Predictions of a model fitted to DFT for real and hypothetical materials (not calculations).

La3Si on amorphous Al2O3 / ML-r2SCAN meta-GGA (remark: a learned potential made the glass; this method failed a lab check) / Φm,eff: 3.33 eV
crystalline YTa on an amorphous Al2O3 substrate, with 4.5 O/nm² at the interface / ML-r2SCAN meta-GGA (remark: a learned potential made the glass; this method failed a lab check) / Φm,eff: 3.23 eV
VTi on an amorphous HfO2 substrate / ML-r2SCAN meta-GGA (remark: a learned potential made the glass; this method failed a lab check) / Φm,eff: 3.63 eV
Os3Ti on an amorphous Al2O3 substrate / ML-r2SCAN meta-GGA (remark: a learned potential made the glass; this method failed a lab check) / Φm,eff: 4.32 eV
Lu3Ca on an amorphous ZrO2 substrate, with 7 O/nm² at the interface / ML-r2SCAN meta-GGA (remark: a learned potential made the glass; this method failed a lab check) / Φm,eff: 3.49 eV
Mo3Ag on amorphous SiO2 / ML-r2SCAN meta-GGA (remark: a learned potential made the glass; this method failed a lab check) / Φm,eff: 3.92 eV
Mg3Nb on an amorphous ZrO2 substrate / ML-r2SCAN meta-GGA (remark: a learned potential made the glass; this method failed a lab check) / Φm,eff: 3.53 eV
Ir3Ta on an amorphous ZrO2 substrate, with 4.5 O/nm² at the interface / ML-r2SCAN meta-GGA (remark: a learned potential made the glass; this method failed a lab check) / Φm,eff: 4.78 eV
crystalline HfN on amorphous HfO2 / ML-r2SCAN meta-GGA (remark: a learned potential made the glass; this method failed a lab check) / Φm,eff: 3.55 eV
V3Sb on an amorphous HfO2 substrate / ML-r2SCAN meta-GGA (remark: a learned potential made the glass; this method failed a lab check) / Φm,eff: 3.96 eV
Mo3Zn on an amorphous HfSiO4 substrate / ML-r2SCAN meta-GGA (remark: a learned potential made the glass; this method failed a lab check) / Φm,eff: 4.15 eV
Mo3Sr on amorphous ZrO2 / ML-r2SCAN meta-GGA (remark: a learned potential made the glass; this method failed a lab check) / Φm,eff: 3.54 eV